CrH₆Hg [P1̄, No. 2]
functional: ML-r²SCAN+U
remark: without LO-TO splitting
top zone-centre optical mode: 2324 1/cm

La₄O₁₅ZnZr₄ [P3c1, No. 158]
functional: ML-r²SCAN
remark: without LO-TO splitting
top zone-centre optical mode: 732 1/cm

CuF₇GaNa₂ [P1̄, No. 2]
functional: ML-r²SCAN
remark: without LO-TO splitting
top zone-centre optical mode: 585 1/cm

K2CoSnO4 [I-4]
functional: ML-r²SCAN+U
remark: without LO-TO splitting
top zone-centre optical mode: 704 1/cm

AgHfNi₄ [F4̄3m, No. 216]
functional: ML-r²SCAN
remark: without LO-TO splitting
top zone-centre optical mode: 362 1/cm

O₁₁V₂W₂ [Amm2, No. 38]
functional: ML-r²SCAN
remark: without LO-TO splitting
top zone-centre optical mode: 1044 1/cm

Fe₃Mn₇Na₂₈O₃₂ [P6₃mc, No. 186]
functional: ML-r²SCAN+U
remark: without LO-TO splitting
top zone-centre optical mode: 763 1/cm

Sc5MnRhO11 [Imma]
functional: ML-r²SCAN
remark: without LO-TO splitting
top zone-centre optical mode: 704 1/cm

Tl2TeBr2Cl4 [I4/m]
functional: ML-HSEsol
remark: without LO-TO splitting
top zone-centre optical mode: 275 1/cm

As₂S₂Te [Cc, No. 9]
functional: ML-r²SCAN
remark: without LO-TO splitting
top zone-centre optical mode: 357 1/cm

AlFeMgTa [F4̄3m, No. 216]
functional: ML-r²SCAN
remark: without LO-TO splitting
top zone-centre optical mode: 378 1/cm

Fe₅Nb₃O₂₇Ti₆ [P1̄, No. 2]
functional: ML-r²SCAN+U
remark: without LO-TO splitting
top zone-centre optical mode: 844 1/cm

Ba₁₀Nb₃O₃₀Rh₅Ta₂ [Cc, No. 9]
functional: ML-r²SCAN
remark: without LO-TO splitting
top zone-centre optical mode: 833 1/cm

CuScTe₂ [P3m1, No. 156]
functional: ML-r²SCAN+rVV10
remark: without LO-TO splitting
top zone-centre optical mode: 243 1/cm

GaP₂ [Pnnm, No. 58]
functional: ML-r²SCAN
remark: without LO-TO splitting
top zone-centre optical mode: 445 1/cm

F₂Mn₂O [I4₁/amd, No. 141]
functional: ML-r²SCAN
remark: without LO-TO splitting
top zone-centre optical mode: 540 1/cm

Ge₅SiSn [P1̄, No. 2]
functional: ML-r²SCAN
remark: without LO-TO splitting
top zone-centre optical mode: 389 1/cm

BaPuMnInSe5 [Pm]
functional: ML-r²SCAN+rVV10
remark: without LO-TO splitting
top zone-centre optical mode: 237 1/cm

HfO₆Th₂ [P2₁/c, No. 14]
functional: ML-r²SCAN
remark: without LO-TO splitting
top zone-centre optical mode: 703 1/cm

K6LiCuRuF15 [C2]
functional: ML-r²SCAN
remark: without LO-TO splitting
top zone-centre optical mode: 639 1/cm

CuIn2GaO5 [P-1]
functional: ML-r²SCAN
remark: without LO-TO splitting
top zone-centre optical mode: 690 1/cm

CsHoK₂O₈P₂ [P3̄m1, No. 164]
functional: ML-r²SCAN
remark: without LO-TO splitting
top zone-centre optical mode: 1151 1/cm

Mg9Sc3Nb8Ga12 [P63/mcm]
functional: ML-r²SCAN
remark: without LO-TO splitting
top zone-centre optical mode: 333 1/cm

SrNi(SO4)2 [P-1]
functional: ML-r²SCAN
remark: without LO-TO splitting
top zone-centre optical mode: 1227 1/cm

N₂SiSr [C2/c, No. 15]
functional: ML-r²SCAN
remark: without LO-TO splitting
top zone-centre optical mode: 1013 1/cm

CdCuPb₂Rb₄ [C2/m, No. 12]
functional: ML-r²SCAN
remark: without LO-TO splitting
top zone-centre optical mode: 197 1/cm

Y6C3OS2 [C2/m]
functional: ML-r²SCAN
remark: without LO-TO splitting
top zone-centre optical mode: 521 1/cm

F₁₂Gd₂La₄O₃ [P6₃/m, No. 176]
functional: ML-r²SCAN
remark: without LO-TO splitting
top zone-centre optical mode: 547 1/cm

Eu3Ni7B2 [R-3m]
functional: ML-r²SCAN
remark: without LO-TO splitting
top zone-centre optical mode: 572 1/cm

Al₈As₅In₂P₅ [Cmcm, No. 63]
functional: ML-r²SCAN+rVV10
remark: without LO-TO splitting
top zone-centre optical mode: 462 1/cm

CuZn2AlO4 [I-42m]
functional: ML-r²SCAN+U
remark: without LO-TO splitting
top zone-centre optical mode: 722 1/cm

C₁₄H₂₀O₄ [P1̄, No. 2]
functional: ML-r²SCAN
remark: without LO-TO splitting
top zone-centre optical mode: 3172 1/cm